These calculated values have been blurred a little, so none is exact

At the approximate HSE06 level, the La_Hf-Ta_Hf complex in HfZrO4 (Pc) (an ordered alloy) shows a (-1/-2) level measured from the valence band maximum of 5.55 eV.

According to approximate HSE06, C on Si's site next to interstitial Na in Si-I (remark: the host may rearrange around C_Si–Na_i(-1)) has a ε(+1/-1) above the valence band maximum of 0.76 eV.

At the approximate HSE06 level, F on the O site next to substitutional W on the In sublattice in crystalline InGaZnO4, with Ga and Zn ordered in rows (remark: at or just beyond a band edge in HSE06) shows a +2/+1 level relative to the VBM of 2.9 eV.

At the approximate HSE06 level, a nearest-neighbor pair of an O_i interstitial and an oxygen interstitial in alpha-quartz SiO2 (P3221) shows a ε(+1/0) referenced to the valence band edge of 0.94 eV.

According to approximate HSE06, Y on Al's site in alpha-Al2O3 (R-3c) has a +1/0 charge-state transition energy above the VBM of 0.41 eV.

According to approximate HSE06, iron in place of one aluminum atom in wurtzite AlN (P63mc) has a (0/-1) level measured from the valence band maximum of 3.46 eV.

At the approximate HSE06 level, the V_O defect next to a vacant Zr site in monoclinic ZrO2 shows a -2/-3 level relative to the VBM of 4.76 eV.

At the approximate HSE06 level, an Al_Hf substitution in monoclinic HfO2 shows a E(0/-1) − E_VBM of 1 eV.

According to approximate HSE06, magnesium in place of one germanium atom in α-quartz GeO2 has a -1/-2 charge-state transition energy above the VBM of 2.8 eV.

According to approximate HSE06, the N_B-Si_B pair in bulk hexagonal BN (remark: the host may rearrange around N_B–Si_B(0)) has a transition level above valence band (+1/0) of 2.46 eV.

According to approximate HSE06, a single Sn atom replacing In next to a single As vacancy in CuAu-I ordered InGaAs2 (P-4m2) (an ordered alloy) has a +2/0 charge-state transition energy above the VBM of 0.23 eV.

According to approximate HSE06, the Ga monovacancy directly beside the N monovacancy in wurtzite GaN (remark: a lower state of v_Ga–v_N(+2) may be missing) has a position of the +3/+2 level above the VBM of -0.85 eV.